Estimates for ideal, clean interfaces

[ML-r2SCAN+rVV10] LaB6(111) grown on BaAg5(0001): work of separation = 1.6 J/m²
[ML-r2SCAN+rVV10] MoGe2(001) grown on AlGaN2(100) [wurtzite (11-20)] (remark: this method failed a lab check: work of separation): work of separation = 1.8 J/m²
[ML-r2SCAN+rVV10] NbP(001) grown on Hf2Si(101): work of separation = 4.3 J/m²
[ML-r2SCAN+rVV10] Pd(100) grown on YOF(0001) (remark: this method failed a lab check: work of separation): work of separation = 0.5 J/m²
[ML-r2SCAN+rVV10] MnPt(001) grown on TiSi2(001) (Fddd): work of separation = 3.6 J/m²
[ML-r2SCAN+rVV10] K2PtS2(011) grown on KLaO2(10-14): work of separation = 0.4 J/m²
[ML-r2SCAN+rVV10] ZrTe(10-11) grown on MgBr2(0001) (remark: this method failed a lab check: work of separation): work of separation = 0.4 J/m²
[ML-r2SCAN+rVV10] cubic ZnS(110) grown on rhombohedral GeTe(11-20): work of separation = 0.3 J/m²
[ML-r2SCAN+rVV10] NiMnSb(110) grown on CuS2(100): work of separation = 1.8 J/m²
[ML-r2SCAN+rVV10] LaGa2(10-12) grown on cubic La(100): work of separation = 2.4 J/m²
[ML-r2SCAN+rVV10] SnO2(100) grown on As2Te3(201): work of separation = 0.3 J/m²
[ML-r2SCAN+rVV10] Ru(10-10) grown on hexagonal CdS(10-10) (remark: this method failed a lab check: work of separation): work of separation = 2 J/m²
[ML-r2SCAN+rVV10] FePt(101) grown on YAg(100): work of separation = 3.7 J/m²
[ML-r2SCAN+rVV10] Ni3S2(21-31) grown on MoO3(100) (remark: this method failed a lab check: work of separation): work of separation = 0.3 J/m²
[ML-r2SCAN+rVV10] Pnma Nb2C(100) on Cmcm La3TaO7(110) (remark: this method failed a lab check: work of separation): work of separation = 2.3 J/m²
[ML-r2SCAN+rVV10] Sr3P2O8(01-12) grown on ZnSnF6(01-12): work of separation = 1 J/m²